{"compound": "Al2Ge2O7", "space_group": "C2/m", "system": "substitutional Sm impurity at the Al site", "method": "ML-DD-RSH-CAM", "remark": "further charges may be stable; 4f levels left out", "(0/-) defect level above the top of the valence band [eV]": 6.98}
{"compound": "LaScAl2V2 intermetallic", "space_group": "P-3m1", "method": "ML-DFT-HSE06", "predicted band gap [eV]": 0.00}